Learned estimates of DFT results for real and hypothetical materials (not first-principles results).

Formula	Symmetry	Method	R(633 nm) [%]
NiPt₂Cu	R3̄m	ML-DFT (r2SCAN)	69.1
Pr₂Cu₂Cd	P4/mbm	ML-DFT (r2SCAN)	54.7
Zr₅MoIr₄	P4/mmm	ML-DFT (r2SCAN)	57.6
La₂RuAs	Amm2	ML-DFT (r2SCAN)	54.1
Sc₂Ga₂Fe₂Co₅Ni₇	F4̄3m	ML-DFT (r2SCAN)	61.4
Ba₁₆LaYAg	R3m	ML-DFT (r2SCAN)	59.9
Sr₂NiCuN	P4/mmm	ML-DFT (r2SCAN)	44.1
Mg₅Pd₆In	Immm	ML-DFT (r2SCAN)	71.7
Sr₈IrPt₂Au	Fm3̄m	ML-DFT (r2SCAN)	60.2
SrMg₂Cu	Cmcm	ML-DFT (r2SCAN)	62.7
Tb₄YVCo₆Si₁₁	P4/nmm	ML-DFT (r2SCAN)	47.9
HfRhIrCu	I-4m2	ML-DFT (r2SCAN)	54.1